Machine-learning estimates, not calculations

crystal  symmetry  system  theory  result
4H-SiC  P63mc  Al on Si's site next to interstitial Cr  ML-HSE06  defect-pair binding energy for Al_Si(-1) + Cr_i(+1) → Al_Si–Cr_i(0) 0.85 eV
wurtzite GaN  -  Ca_Ga substitution next to I substituting for N  ML-estimated HSE06  energy gain upon Ca_Ga(0) + I_N(+2) → Ca_Ga–I_N(+2) 0.89 eV
monoclinic HfO2  -  nearest-neighbor pair of a sodium interstitial and substitutional hafnium on the oxygen sublattice  ML-predicted HSE06  binding energy for E_F pinned at the host's own trapped hole's level -0.94 eV
α-Al2O3  R-3c  substitutional Y on the Al sublattice beside Lu at an Al site  estimated HSE06  binding energy (positive if they attract) (Lu_Al(+1) + Y_Al(+1) → Lu_Al–Y_Al(+2)) 0.02 eV
bixbyite In2O3  Ia-3  interstitial H next to interstitial vanadium (V, which isn't a vacancy)  estimated HSE  binding energy (positive if they attract) (between neutral defects) 0.01 eV
cubic Y2O3  Ia-3  Co interstitial and Hf at a site normally held by Y side by side  ML-predicted HSE06  energy released by the reaction Hf_Y(+1) + Co_i(+1) → Hf_Y–Co_i(+2) -0.1 eV
diamond cubic Si  Fd-3m  interstitial C with a vacant Si site as its nearest neighbour  ML-predicted HSE06  E_B (neutral) 3.23 eV
beta-Ga2O3  C2/m  nearest-neighbor pair of Te in place of one O atom and substitutional La on the Ga sublattice  surrogate HSE06  complex binding energy, La_Ga(+1) + Te_O(+4) → La_Ga–Te_O(+5) 0.6 eV